Approximate values from a learned model for possibly hypothetical materials (not simulated directly).

Task: estimate the ML-r²SCAN+rVV10 with HSE06 band edges result for Pnma GdScO3(110) on P42/mnm NiF2(100) (remark: 4f levels left out).
Answer: valence band offset Ev(GdScO3) − Ev(NiF2) 0.76 eV

Task: estimate the ML-r2SCAN meta-GGA result for Tl4As2O7 (P-3m1).
Answer: total (electronic + ionic) dielectric constant 21.6

Q: What does ML-r²SCAN+rVV10 give for the ML BiOI/Nb2CS2 interface?
A: The energy per unit area to separate the interface into unrelaxed slabs is 0.26 J/m2.

Task: estimate the ML-DFT (PBEsol) result for RhMn2 (Immm).
Answer: intrinsic resistivity at 300 K 35.0 uOhm cm

Q: What does ML-r2SCAN meta-GGA give for a (001) slab of Na2PdSnSe4 (I4/mcm) (from the bulk band edges)?
A: The ionization energy is 4.65 eV.

Q: What does ML-r²SCAN+rVV10 with HSE06 band edges give for Zr(0001) in contact with Sr-terminated SrZrO3(010) (orthorhombic perovskite type)?
A: The n-type Schottky barrier is 0.80 eV.

Q: What does ML-HSE06 + SOC give for AlSb/In0.25Al0.75As0.3125Sb0.6875 on GaSb(110) (remark: this method failed a lab check)?
A: The conduction band offset Ec(In0.25Al0.75As0.3125Sb0.6875) − Ec(AlSb) is -0.09 eV.

Task: estimate the ML-r2SCAN meta-GGA result for crystalline Mn/a-Al2O3 (remark: a learned potential made the glass).
Answer: work per unit area to separate the interface without relaxation 2.38 J/m2

Q: What does ML-r²SCAN with HSE06 band edges give for V_Tl in TlPt2S3 (P-3m1) (optimal growth conditions for forming the defect) (remark: further charges may be stable)?
A: The E_form (EF at midgap) is 0.09 eV.

Q: What does ML-HSE06 + SOC give for the CdxMg1−xSe (x = 0.5)/ZnxCd1−xSe (x = 0.5) heterojunction (substrate: MgSe(001)) (remark: this method failed a lab check)?
A: The conduction band offset Ec(Zn0.5Cd0.5Se) − Ec(Cd0.5Mg0.5Se) is -0.25 eV.

Q: What does ML-r2SCAN meta-GGA give for Pr2Mg3Zn20Sn6 (I4/mmm)?
A: The bulk modulus B0 is 69 GPa.

Task: estimate the ML-r2SCAN meta-GGA result for Pd3Pt2Mg2 (C2/m).
Answer: plasma frequency 4.28 eV

Q: What does an ML model of the study of a defect (r²SCAN+rVV10, against HSE06's band edges) give for Sm_Cd in Cd7ZnTe8 (F-43m) (remark: further charges may be stable)?
A: The defect formation energy E_f (EF at midgap, most favorable chemical potentials) is 1.14 eV.

Task: estimate the ML-r2SCAN meta-GGA result for Sr3Ti2RuO9 (P-3m1).
Answer: predicted band gap Eg 0.00 eV

Q: What does ML-r2SCAN meta-GGA give for Pd5PbSb (P4/mmm)?
A: The formation enthalpy is -0.36 eV per atom.

Q: What does ML-r²SCAN+rVV10 give for C4H6NiS6 (P63/m)?
A: The formation enthalpy is -0.03 eV per atom.

Q: What does ML-r²SCAN+rVV10 give for bilayer GaCl3 (remark: this method failed a lab check)?
A: The interfacial work of separation is 0.163 J/m2.

Task: estimate the ML-r²SCAN+rVV10 result for P-421c Pd4Se(110) on P-3m1 SnSe2(0001) (remark: this method failed a lab check).
Answer: separation work 1.75 J/m2

Task: estimate the ML-r2SCAN meta-GGA result for Ba2AgRhO6 (I4/m).
Answer: predicted band gap Eg 0.00 eV

Q: What does ML-r²SCAN+rVV10 give for the (010) surface of PbZr2Sb2Se3 (Cmcm)?
A: The surface energy per unit area is 0.33 J/m2.

Task: estimate the ML-r2SCAN meta-GGA result for an YIn3 contact on Ga2AsP(001).
Answer: interface energy 0.18 J/m2

Q: What does ML-r²SCAN+rVV10 give for a (30-31) slab of BaAgAs (P-6m2)?
A: The E_vac − EF is 2.92 eV.

Task: estimate the ML-r²SCAN+rVV10 result for FrYPo2 (R-3m).
Answer: electron effective mass 0.46 m_e

Task: estimate the ML-r²SCAN+rVV10 with HSE06 band edges result for Cu(001) in contact with Ga2O3(100) (β-gallia structure).
Answer: n-type Schottky barrier 0.43 eV

Q: What does ML-r2SCAN meta-GGA give for a-SiO2/a-HfO2 (oxide layer: 50% B + 50% Nb) (remark: a learned potential made the glass; this method failed a lab check; the HfO2 is largely crystalline)?
A: The shift in threshold voltage is -0.192 V.

Task: estimate the ML-r2SCAN meta-GGA result for Y3Cu4Au9O14 (P4/mmm).
Answer: formation enthalpy -1.15 eV per atom

Q: What does ML-DD-RSH-CAM with spin-orbit coupling give for CsGdZn6Te4Se4 (C2/c)?
A: The predicted band gap Eg is 2.53 eV.

Q: What does ML-r²SCAN+rVV10 give for K6CaSi2S6F16 (C2/m) (remark: without LO-TO splitting)?
A: The ω_max(Γ) is 922 1/cm.

Task: estimate the ML-r²SCAN0 result for B1 potassium fluoride.
Answer: total (electronic + ionic) dielectric constant 5.29

Task: estimate the ML-DD-RSH-CAM result for H on S's site in BaAl2GeS6 (Cm) (remark: further charges may be stable).
Answer: transition level ε(+/0) measured from the VBM 2.61 eV

Task: estimate the ML-r²SCAN+rVV10 with HSE06 band edges result for I-42d ZnSnSb2(110) on Amm2 BaTiO3(010).
Answer: valence band offset Ev(ZnSnSb2) − Ev(BaTiO3) 3.42 eV

Q: What does ML-r2SCAN meta-GGA give for CaIr2 (P6/mmm)?
A: The predicted band gap Eg is 0.00 eV.